Surrogate-model predictions for possibly hypothetical materials.

sodium tetrathiovanadate (Na3VS4) (space group R3c)
functional: ML-r2SCAN+rVV10
estimated bandgap: 1.7 eV

Sr5Ag5Bi (space group Imma)
functional: ML-r2SCAN+rVV10
estimated bandgap: 0.0 eV

Zn4SiN4 (space group Pnma)
functional: ML-r2SCAN
estimated bandgap: 1.1 eV

La3RhPt2Zn3 (space group P-62m)
functional: ML-r2SCAN
estimated bandgap: 0.0 eV

Ac2CdZn (space group Fm-3m)
functional: ML-r2SCAN
estimated bandgap: 0.0 eV

Li4Al4Ti2Nb4WO25 (space group P1)
functional: ML-r2SCAN
estimated bandgap: 3.0 eV

Si9O3N10 (space group P21/m)
functional: ML-r2SCAN
estimated bandgap: 5.0 eV

Sc3S4 (space group I-43d)
functional: ML-r2SCAN
estimated bandgap: 0.0 eV

Ti8SiTe6S2 (space group R3)
functional: ML-r2SCAN+rVV10
estimated bandgap: 0.0 eV

Mn2SbPd11Pb (space group P4/mmm)
functional: ML-r2SCAN
estimated bandgap: 0.0 eV

VAu8Ga2 (space group C2/m)
functional: ML-r2SCAN
estimated bandgap: 0.0 eV

B6O3N4 (space group P6_3/m)
functional: ML-r2SCAN
estimated bandgap: 5.2 eV

Nb4SnC2Te (space group P-6m2)
functional: ML-r2SCAN
estimated bandgap: 0.0 eV

SiTeSe (space group P2_1/c)
functional: ML-r2SCAN+rVV10
estimated bandgap: 1.9 eV

Ba2SnSbF3 (space group P3m1)
functional: ML-rev-vdW-DF2
estimated bandgap: 0.4 eV

CrGa5Hg8P18Se3 (space group P6_3)
functional: ML-r2SCAN
estimated bandgap: 0.2 eV